Surrogate-model predictions

| Crystal | Method | Remark | Work of separation W$_{sep}$ [J m⁻²] |
|---|---|---|---|
| HfC(100) on ZrN(100) | ML-estimated r2SCAN+rVV10 | - | 4.12 |
| Cmcm HfGe2(021) on Fm-3m LiF(100) | ML-estimated r2SCAN+rVV10 | this method failed a lab check: work of separation | 0.26 |